Source of all values: a machine-learned model estimating the named method's output, not calculations or measurements. Some random noise has been added.

System: a vacancy whose nearest neighbours include three P and one Bi in elemental silicon; functional: ML-estimated HSE; cluster binding energy (isolated neutral vacancy and dopants minus the neutral cluster): 6.76 eV.
Note that the ML-estimated HSE total association energy (energy released when the vacancy and all dopants come together, all species neutral) for the vacancy-dopant cluster Sb4V in germanium is 5.9 eV.
The table lists the ML-estimated HSE binding energy of the added interstitial for the defect in diamond-cubic germanium (Fd-3m) made by adding interstitial Au to a vacant site bordered by four Al in substitutional positions (remark: all defects neutral) as about 4.31 eV.
System: the Ru_i defect added to the SiV complex in diamond-cubic Ge (No. 227) (remark: all defects neutral); functional: ML-estimated HSE; incremental interstitial binding energy: 4.8 eV.
ML-estimated HSE predicts the total vacancy-dopant binding energy for the Ga2ZnV cluster in diamond cubic Si (Fd-3m) (remark: all defects neutral) to be 4.4 eV.
The ML-estimated HSE data give the association energy for neutral pair from neutral constituents (positive means attraction) for O on Ge's site next to Sr on Ge's site in zinc-blende SiGe (F-43m, an ordered alloy) as 3.9 eV.
